Machine-learning estimates, not calculations

We ran ML-HSE06 on a single Hf atom replacing Zn directly beside Si at a site normally held by Zn in crystalline InGaZnO4, with Ga and Zn ordered in rows and found that its binding energy of the complex formed via Hf_Zn(+2) + Si_Zn(+2) → Hf_Zn–Si_Zn(+4) is -0.93 eV.
We ran ML-estimated HSE06 on F replacing an O atom paired with substitutional P on the Hf sublattice in monoclinic HfO2 (remark: shallow levels aren't counted) and found that its E(+2/0) − E_VBM is 3.87 eV.
When diffusing Ta interstitials in the +2 charge state in Cu2O in Pn-3m (cuprite) is calculated with surrogate r2SCAN, the activation energy for migration is 1.15 eV.
We ran ML-predicted HSE06 on Ti substituting for Al paired with a vacancy on the La site in rhombohedral LaAlO3 (remark: shallow levels aren't counted) and found that its thermodynamic 0/-1 level above the valence band is 0.53 eV.